# Estimates from a network trained on simulations for possibly hypothetical materials

rhombohedral GaAlSb2 (space group R3m), substitutional carbon impurity at the antimony site (CSb)
functional: ML-HSE06
remark: further charges may be stable
trap depth E_c − E_t (−/0): 1.04 eV